Machine-learning estimates, not calculations

ML-estimated HSE06 run on A-La₂O₃, (C_{O} + Hf_{La}) complex finished: E_b (E_F at the CBM, positive = bound) = 0.38 eV
ML-HSE06 run on 4H-SiC, (Be_{Si} + Nᵢ) complex finished: E_b ((Be_{Si}–Nᵢ)⁰ from Be_{Si}⁻¹ + Nᵢ⁺¹, positive = bound) = 2.85 eV
ML-estimated HSE06 run on 2H-AlN, (Hf_{Al} + Beᵢ) complex (remark: shallow levels aren't counted) finished: trap level E_t − E_v (+1/+3) = 2.93 eV
ML-predicted HSE06 run on cubic In₂O₃, (C_{O} + Ca_{In}) complex finished: E_b ((C_{O}–Ca_{In})⁺⁵ from C_{O}⁺⁶ + Ca_{In}⁻¹, positive = bound) = 3.18 eV